Nb$_2$V$_4$In$_4$Ga$_3$Si$_4$ [R$\bar{3}$m] by ML-r2SCAN -> resistivity times mean free path along worst axis 68 ×10⁻¹⁶ Ω m²
EuGePd$_4$Pt$_8$Rh$_2$ [I4/mmm] by ML-r2SCAN -> resistivity times mean free path along worst axis 14.6 ×10⁻¹⁶ Ω m²
Ba$_6$YMg$_3$InCu$_3$ [P4/mmm] by ML-r2SCAN+rVV10 -> resistivity times mean free path along worst axis 66 ×10⁻¹⁶ Ω m²
Ca$_2$Co$_2$In [Cmmm] by ML-r2SCAN -> resistivity times mean free path along worst axis 44.4 ×10⁻¹⁶ Ω m²
W$_3$Te$_4$ [C2/m] by ML-r2SCAN+rVV10 -> resistivity times mean free path along worst axis 141 ×10⁻¹⁶ Ω m²
Ho$_5$In$_3$Ag$_5$Rh$_2$ [C2/m] by ML-r2SCAN -> resistivity times mean free path along worst axis 32.9 ×10⁻¹⁶ Ω m²
BaSrNi4Sb4 [R3m] by ML-r2SCAN -> resistivity times mean free path along worst axis 60 ×10⁻¹⁶ Ω m²
Sc2OC [C2/c] by ML-r2SCAN -> resistivity times mean free path along worst axis 407 ×10⁻¹⁶ Ω m²
Pt$_2$GeSi$_2$ [P2$_1$/m] by ML-r2SCAN -> resistivity times mean free path along worst axis 28.3 ×10⁻¹⁶ Ω m²
ScMn$_6$Ir$_6$ [P1] by ML-r2SCAN -> resistivity times mean free path along worst axis 39.8 ×10⁻¹⁶ Ω m²
Ca2Cu3Ga4Au [P-4m2] by ML-r2SCAN -> resistivity times mean free path along worst axis 23.5 ×10⁻¹⁶ Ω m²
Ti$_4$Nb$_3$VMo$_7$ [P4/mmm] by ML-r2SCAN -> resistivity times mean free path along worst axis 8.1 ×10⁻¹⁶ Ω m²
Hf$_3$Si$_{10}$Mo$_3$Rh$_{11}$ [I4/mmm] by ML-r2SCAN -> resistivity times mean free path along worst axis 47.7 ×10⁻¹⁶ Ω m²
GePt3Se6 [P63/mcm] by ML-r2SCAN -> resistivity times mean free path along worst axis 69 ×10⁻¹⁶ Ω m²
Y$_6$Ru$_2$In [Immm] by ML-r2SCAN -> resistivity times mean free path along worst axis 45.3 ×10⁻¹⁶ Ω m²
VFeNiRu [Pmmm] by ML-r2SCAN -> resistivity times mean free path along worst axis 10.9 ×10⁻¹⁶ Ω m²
Ti$_3$Fe$_4$Sb$_4$ [Pm] by ML-r2SCAN -> resistivity times mean free path along worst axis 93 ×10⁻¹⁶ Ω m²
Pd$_2$Sc$_5$Bi$_2$ [P$\bar{1}$] by ML-r2SCAN -> resistivity times mean free path along worst axis 59 ×10⁻¹⁶ Ω m²
SrCeAlSiNi$_{14}$ [R3m] by ML-r2SCAN -> resistivity times mean free path along worst axis 31.4 ×10⁻¹⁶ Ω m²
HfTiAuIn [P4mm] by ML-r2SCAN -> resistivity times mean free path along worst axis 21.5 ×10⁻¹⁶ Ω m²
TiMoCo [Fddd] by ML-r2SCAN -> resistivity times mean free path along worst axis 18.0 ×10⁻¹⁶ Ω m²
Hf$_2$ScZn$_3$ [P4/mmm] by ML-r2SCAN -> resistivity times mean free path along worst axis 22.2 ×10⁻¹⁶ Ω m²
YMnSi2Pd8 [P-3m1] by ML-r2SCAN -> resistivity times mean free path along worst axis 23.2 ×10⁻¹⁶ Ω m²
TiNi$_{12}$Sn$_3$ [P4/mmm] by ML-r2SCAN -> resistivity times mean free path along worst axis 53 ×10⁻¹⁶ Ω m²